{"formula": "LaLiTeSe", "sg": "P2_1", "xc": "ML-r²SCAN+rVV10 and r²SCAN", "highest longitudinal piezoelectric constant e [C/m2]": 0.4}
{"formula": "CuMg2TeO6", "sg": "P1", "xc": "ML-r²SCAN+U and HSE06", "highest longitudinal piezoelectric constant e [C/m2]": 1.3}
{"formula": "Nd3CuSiS7", "sg": "P6_3", "xc": "ML-DFT (r2SCAN)", "highest longitudinal piezoelectric constant e [C/m2]": 0.7}
{"formula": "NiHf3O8", "sg": "P1", "xc": "ML-r²SCAN+U and HSE06", "highest longitudinal piezoelectric constant e [C/m2]": 1.5}
{"formula": "Y2ScBiS6", "sg": "R3", "xc": "ML-DFT (r2SCAN)", "highest longitudinal piezoelectric constant e [C/m2]": 0.6}
{"formula": "Ca2BeAs2", "sg": "Cmc2_1", "xc": "ML-DFT (r2SCAN)", "highest longitudinal piezoelectric constant e [C/m2]": 0.6}
{"formula": "CrP2N6", "sg": "Fdd2", "xc": "ML-DFT (r2SCAN)", "highest longitudinal piezoelectric constant e [C/m2]": 0.8}
{"formula": "AsOF3", "sg": "P1", "xc": "ML-r²SCAN+rVV10 and r²SCAN", "highest longitudinal piezoelectric constant e [C/m2]": 0.2}
{"formula": "LaSCl (lanthanum sulfide chloride)", "sg": "P6_3mc", "xc": "ML-r²SCAN+rVV10 and r²SCAN", "highest longitudinal piezoelectric constant e [C/m2]": 0.4}
{"formula": "Ag2HgSiTe3S", "sg": "Cm", "xc": "ML-r²SCAN+rVV10 and r²SCAN", "highest longitudinal piezoelectric constant e [C/m2]": 0.7}
{"formula": "Fr4Cu3F10", "sg": "C2", "xc": "ML-r²SCAN and HSE06", "highest longitudinal piezoelectric constant e [C/m2]": 0.1}
{"formula": "ZnCoSnF6", "sg": "C2", "xc": "ML-r²SCAN+U and HSE06", "highest longitudinal piezoelectric constant e [C/m2]": 0.6}
{"formula": "CdScSbSe", "sg": "R3m", "xc": "ML-r²SCAN+rVV10 and r²SCAN", "highest longitudinal piezoelectric constant e [C/m2]": 0.3}
{"formula": "LaY3GeO8", "sg": "C2", "xc": "ML-r²SCAN and HSE06", "highest longitudinal piezoelectric constant e [C/m2]": 1.0}
{"formula": "Na2MnSi2Te6", "sg": "Cc", "xc": "ML-DFT (r2SCAN)", "highest longitudinal piezoelectric constant e [C/m2]": 0.2}
{"formula": "CdSe (cadmium selenide)", "sg": "F-43m", "xc": "ML-r²SCAN+rVV10 and PBEsol+U", "highest longitudinal piezoelectric constant e [C/m2]": 0.2}
{"formula": "Ca2ZnSbP", "sg": "Cmc21", "xc": "ML-r²SCAN+rVV10 and r²SCAN", "highest longitudinal piezoelectric constant e [C/m2]": 0.3}
{"formula": "YTlTeSe", "sg": "P2_1", "xc": "ML-r²SCAN+rVV10 and r²SCAN", "highest longitudinal piezoelectric constant e [C/m2]": 0.3}
{"formula": "Cd3HgS4", "sg": "P-43m", "xc": "ML-DFT (r2SCAN)", "highest longitudinal piezoelectric constant e [C/m2]": 0.5}
{"formula": "Al8C2S7O", "sg": "P3m1", "xc": "ML-DFT (r2SCAN)", "highest longitudinal piezoelectric constant e [C/m2]": 0.3}
{"formula": "K2Th2Se5", "sg": "Cmc2_1", "xc": "ML-DFT (r2SCAN)", "highest longitudinal piezoelectric constant e [C/m2]": 0.2}
{"formula": "YLiTeSe", "sg": "P2_1", "xc": "ML-r²SCAN+rVV10 and r²SCAN", "highest longitudinal piezoelectric constant e [C/m2]": 0.2}
{"formula": "La2AlO3N", "sg": "I4mm", "xc": "ML-DFT (r2SCAN)", "highest longitudinal piezoelectric constant e [C/m2]": 1.9}
{"formula": "Be3HgSe4", "sg": "Pmn2_1", "xc": "ML-r²SCAN+rVV10 and r²SCAN", "highest longitudinal piezoelectric constant e [C/m2]": 0.2}
{"formula": "YSb2Br6", "sg": "Fdd2", "xc": "ML-DFT (r2SCAN)", "highest longitudinal piezoelectric constant e [C/m2]": 0.3}
{"formula": "NiCr3F8", "sg": "P1", "xc": "ML-r²SCAN+U and HSE06", "highest longitudinal piezoelectric constant e [C/m2]": 0.2}
{"formula": "MnBC5O5Cl2", "sg": "Fdd2", "xc": "ML-r²SCAN+U and HSE06", "highest longitudinal piezoelectric constant e [C/m2]": 0.1}
{"formula": "RbLiZnH4NF7", "sg": "Cmm2", "xc": "ML-DFT (r2SCAN)", "highest longitudinal piezoelectric constant e [C/m2]": 0.2}
{"formula": "CaY2Se4", "sg": "I-42d", "xc": "ML-r²SCAN+rVV10 and r²SCAN", "highest longitudinal piezoelectric constant e [C/m2]": 0.4}
{"formula": "Na2ZnGe2S6", "sg": "Cc", "xc": "ML-DFT (r2SCAN)", "highest longitudinal piezoelectric constant e [C/m2]": 0.4}
{"formula": "SrFe2P2O7", "sg": "R32", "xc": "ML-DFT (r2SCAN)", "highest longitudinal piezoelectric constant e [C/m2]": 0.1}
{"formula": "La(IO3)3", "sg": "P-4", "xc": "ML-DFT (r2SCAN)", "highest longitudinal piezoelectric constant e [C/m2]": 0.7}